compound, space group, case, theory, remark, (+/0) level relative to the valence band maximum [eV]
Ba6SnNb4O18, No. 166, point defect Fe_Nb, ML-HSE06 hybrid DFT, further charges may be stable, 0.58
H20C35I3Br2N10, No. 8, point defect H_i, ML-HSE06 hybrid DFT, further charges may be stable, 0.62
NiMnO3, No. 148, point defect O_i, ML-r2SCAN with HSE06 band edges, further charges may be stable, 0.99
CdGeAs2, No. 122, point defect As_Ge, ML-HSE06 hybrid DFT, further charges may be stable, 0.52